Surrogate-model predictions

formula & functional & remark & result \\
\hline
Pm-3m Cu3Au(110) on Fd-3m MgSc2S4(110) & ML-estimated r2SCAN+rVV10 & this method failed a lab check: work of separation & work per unit area to separate the interface into two free surfaces 1.3 J m⁻² \\
film of TaB$_{2}$ (10$\bar{1}$1) (P6/mmm) on YCrO$_{3}$ (100) (Pnma) & ML-estimated r2SCAN+rVV10 & this method failed a lab check: work of separation & work per unit area to separate the interface into two free surfaces 1.7 J m⁻² \\
film of Nb$_{3}$B$_{4}$ (101) (Immm) on TaAs (001) (I4$_{1}$md) & ML-estimated r2SCAN+rVV10 & - & work per unit area to separate the interface into two free surfaces 5 J m⁻² \\
Zr (0001)/corundum-type Ga$_{2}$O$_{3}$ (0001) interface & ML-estimated r2SCAN+rVV10 & this method failed a lab check: a work of adhesion's change between two substrates & reversible work per unit area to separate the interface into two free surfaces 2.6 J m⁻² \\
film of ErMg (110) (Pm$\bar{3}$m) on TiO$_{2}$ (112) (I4$_{1}$/amd) & ML-estimated r2SCAN+rVV10 & this method failed a lab check: work of separation & work per unit area to separate the interface into two free surfaces 2.7 J m⁻² \\
film of ScPt$_{3}$ (110) (Pm$\bar{3}$m) on SrPd$_{2}$ (111) (Fd$\bar{3}$m) & ML-estimated r2SCAN+rVV10 & - & work per unit area to separate the interface into two free surfaces 2.7 J m⁻² \\
film of HfSi (001) (Pnma) on Ag$_{3}$PS$_{4}$ (010) (Pmn2$_{1}$) & ML-estimated r2SCAN+rVV10 & this method failed a lab check: work of separation & work per unit area to separate the interface into two free surfaces 1.3 J m⁻² \\
I4/mmm Gd2BiO2(001) on R-3m CaUO4(01-12) & ML-estimated r2SCAN+rVV10 & this method failed a lab check: work of separation & work per unit area to separate the interface into two free surfaces 2.7 J m⁻² \\
film of WSe$_{2}$ (0001) (P6$_{3}$/mmc) on KAgO (101) (I4/mmm) & ML-estimated r2SCAN+rVV10 & - & work per unit area to separate the interface into two free surfaces 0.2 J m⁻² \\
film of PrH$_{2}$ (110) (Fm$\bar{3}$m) on ZrSe$_{3}$ (101) (P2$_{1}$/m) & ML-estimated r2SCAN+rVV10 & this method failed a lab check: work of separation & work per unit area to separate the interface into two free surfaces 1.9 J m⁻² \\
C2/m Pt3Si(110) on P-3m1 Ta2C(0001) & ML-estimated r2SCAN+rVV10 & - & work per unit area to separate the interface into two free surfaces 5.5 J m⁻² \\
Pbam Ru5Si3(100) on P-3m1 CaO2H2(0001) & ML-estimated r2SCAN+rVV10 & this method failed a lab check: work of separation & work per unit area to separate the interface into two free surfaces 0.7 J m⁻² \\
film of NaHF$_{2}$ (01$\bar{1}$2) (R$\bar{3}$m) on GaAs (110) (F$\bar{4}$3m) & ML-estimated r2SCAN+rVV10 & - & work per unit area to separate the interface into two free surfaces 0.4 J m⁻² \\
CoAl(110) on Bi2O3(−101) (bismite structure) & ML-estimated r2SCAN+rVV10 & this method failed a lab check: a work of adhesion's change between two substrates & reversible work per unit area to separate the interface into two free surfaces 1.5 J m⁻² \\
film of ErAs (100) (Fm$\bar{3}$m) on Sn (101) (I4$_{1}$/amd) & ML-estimated r2SCAN+rVV10 & - & work per unit area to separate the interface into two free surfaces 0.9 J m⁻² \\
film of PtIn$_{2}$ (111) (Fm$\bar{3}$m) on ZrRh$_{3}$ (100) (Pm$\bar{3}$m) & ML-estimated r2SCAN+rVV10 & - & work per unit area to separate the interface into two free surfaces 2.8 J m⁻² \\